These calculated values have been blurred a little, so none is exact

Compound; Space group; System; Functional; Remark; Result
rutile TiO2; -; complex of F on the O site and a Nb_Ti substitution; approximate HSE06; sensitive to the host's soft mode; binding energy (positive if they attract) (F_O(0) + Nb_Ti(0) → F_O–Nb_Ti(0)) 0.02 eV
diamond; -; complex of a Si atom occupying a C site and Sn in place of one C atom; approximate HSE06; -; binding energy (positive if they attract) (Fermi level at mid-gap) -3.75 eV
crystalline InGaZnO4, with Ga and Zn ordered in rows; -; tin on the gallium site next to a zinc vacancy; approximate HSE06; the host may rearrange around v_Zn(0); neutral binding energy 2.82 eV
wurtzite GaN; -; single Ga vacancy with a vacancy left by a missing N atom as its nearest neighbour; approximate HSE06; -; complex binding energy for total charge -2 2.76 eV
α-quartz SiO2; -; Mg on Si's site next to S on O's site; approximate HSE06; the host may rearrange around Mg_Si(0); binding energy (positive if they attract) (between neutral defects) 3.94 eV
monoclinic ZrO2; P21/c; substitutional Cl on the O sublattice paired with Hf substituting for Zr; approximate HSE06; "Cl_O–Hf_Zr(+3) has rearranged away from the named sites; the host may rearrange around Cl_O–Hf_Zr(+3); the host may rearrange around Cl_O(+3)"; charge-conserving binding energy for Cl_O(+3) + Hf_Zr(0) → Cl_O–Hf_Zr(+3) 0.34 eV
zinc-blende GaAs; -; C_As-Se_As pair; approximate HSE06; -; binding energy, neutral complex from neutral partners 1.47 eV
bulk 2H-MoS2; -; complex of O substituting for S and a V_S vacancy; approximate HSE06; -; E_B (neutral) 0.22 eV